Formula & Symmetry & Functional & Plasma frequency [eV] \\
\hline
BaTi3Al2 & Cmcm & ML-r2SCAN & 1.66 \\